A fitted model's guesses for possibly hypothetical materials

CrCoAs (P-62m, #189) was studied in ML-r2SCAN, where its second-order elastic constant C33 equals 202 GPa. WPd (P21/m) was studied in ML-r2SCAN, where its second-order elastic constant C33 equals 420 GPa. Be3Si2GeO9 (Pmmm, #47) was studied in ML-r2SCAN, where its second-order elastic constant C33 equals 322 GPa. Within ML-r2SCAN+rVV10, Tl2CaSnCl6 (R3, #146) is found to have a second-order elastic constant C33 of 36 GPa. Within ML-r2SCAN+rVV10, BaAgN (P-6m2, #187) is found to have a second-order elastic constant C33 of 91 GPa. Within ML-r2SCAN+rVV10, Ca2Sr2Sb3 (C2/m, #12) is found to have a second-order elastic constant C33 of 58 GPa. Ba2Zn3Si (Cm, #8) was studied in ML-r2SCAN, where its second-order elastic constant C33 equals 58 GPa. SrZnBN (P2/c, #13) was studied in ML-r2SCAN, where its second-order elastic constant C33 equals 131 GPa. Within ML-r2SCAN, Ti3Zn2Ga2Pt2 (P4/nmm) is found to have a second-order elastic constant C33 of 192 GPa. Within ML-r2SCAN, La5AgO8 (I-4, #82) is found to have a second-order elastic constant C33 of 168 GPa. AgZnAlSe3 (Cm, #8) was studied in ML-r2SCAN+rVV10 and r2SCAN, where its second-order elastic constant C33 equals 96 GPa. Within ML-r2SCAN, TaIn3SnPdS9 (P-1, #2) is found to have a second-order elastic constant C33 of 81 GPa. CaSr2Al2Sb4 (C2/m, #12) was studied in ML-r2SCAN+rVV10, where its second-order elastic constant C33 equals 63 GPa. Within ML-r2SCAN+U, K7SmFe6O2(VO4)8 (P-1) is found to have a second-order elastic constant C33 of 87 GPa. Ca2ScTl2ZnRu2 (P4mm, #99) was studied in ML-r2SCAN, where its second-order elastic constant C33 equals 77 GPa. Within ML-r2SCAN, Ge4IrAg (P4/mmm, #123) is found to have a second-order elastic constant C33 of 166 GPa.